Estimates for ideal, clean interfaces

Ni$_{2}$Si(001)/Cs$_{2}$ZrCl$_{6}$(100) interface / surrogate r2SCAN+rVV10 (remark: this method failed a lab check: work of separation) / interface separation energy: 0.3 J/m²
CaAg(010)/CaMgC$_{2}$O$_{6}$(10$\bar{1}$4) interface / surrogate r2SCAN+rVV10 (remark: this method failed a lab check: work of separation) / interface separation energy: 0.9 J/m²
Pbam Ru5Si3(110) on Pm-3m NiAl(110) / surrogate r2SCAN+rVV10 / interface separation energy: 4.1 J/m²
C2/c LuNbO4(110) on I4/mmm Na2HgO2(001) / surrogate r2SCAN+rVV10 / interface separation energy: 0.9 J/m²